Surrogate-model predictions for real and hypothetical materials:

[ML-DFT (r2SCAN)] Y3Ag2Ga [R3m]: compression modulus = 70 GPa
[ML-DFT (r2SCAN)] BeGa2SiN4 [Pc], (010) surface: surface energy per unit area = 2.02 J/m^2
[ML-r²SCAN+rVV10] Au2SiS3 [Cmc21], neutral V_Au center, Au-rich conditions: E_form = 0.59 eV
[ML-DFT (r2SCAN)] InZrF7 [P21]: hole mass = 14.6 m_0